Output of a DFT surrogate for materials that may not exist (not simulated directly)

AlGdO5Ti (Pbam, #55), 300 K
functional: ML-r²SCAN+U
phonon thermal conductivity of the isotopically pure crystal: 7.6 W m-1 K-1

P dissolved in Ni at 550 K
functional: ML-r²SCAN
Gibbs energy of GB segregation: -1.05 eV

Mg6CoH15Ir2 (Pm)
functional: ML-r²SCAN
estimated band gap: 1.48 eV

Pt3Sn in contact with CdSe (000-1)
functional: ML-r²SCAN with HSE06 band edges
remark: this method failed a lab check
n-type Schottky barrier: 0.13 eV

amorphous SiO2/HfO2 with an oxide layer of B
functional: ML-r²SCAN
remark: a learned potential made the glass; this method failed a lab check; the HfO2 is largely crystalline
threshold voltage shift: -0.140 V

Al2K2O9Sb2 (P-3c1, #165), (0001) slab
functional: ML-r²SCAN+rVV10
ionization potential: 4.44 eV

NbPt (P4/nmm, #129), (103) slab
functional: ML-r²SCAN+rVV10
E_vac − EF: 4.44 eV

KLaP2S6 (P21/c, #14), Fe-on-K substitution
functional: ML-DD-RSH-CAM
remark: further charges may be stable
transition level ε(0/-1) measured from the VBM: 4.13 eV

Li2S8Sn3 (C2/m, #12), (100) slab
functional: ML-r²SCAN
ionization potential: 6.23 eV

a-Si0.54Y0.39Al0.07O1.77
functional: ML-r²SCAN+rVV10
remark: a learned potential made the glass
elastic modulus (E): 90 GPa

Ir3ScTi2 (C2/m, #12), (010) slab
functional: ML-r²SCAN
surface formation energy: 2.04 J/m^2

In3La3NiSn2 (P-62m, #189)
functional: ML-r²SCAN
heat of formation: -0.70 eV/atom

CaS (100) contacted by Cu3Au (100)
functional: ML-r²SCAN+rVV10 with HSE06 band edges
remark: this method failed a lab check
n-type Schottky barrier: 0.77 eV

CrLaO6Te (Cc, #9)
functional: ML-r²SCAN+U
shear modulus: 58 GPa

Al2Mo3O12 (Pbcn), interstitial H
functional: an ML model of the study of a defect (r²SCAN, against HSE06's band edges)
remark: further charges may be stable
ΔEf of the defect at midgap under optimal growth conditions for its formation: 0.48 eV

Tc4C (R-3m)
functional: an ML model of the bands' velocities (r²SCAN, with PBEsol's spin-orbit correction)
Drude plasma frequency calculated with r2SCAN: 6.08 eV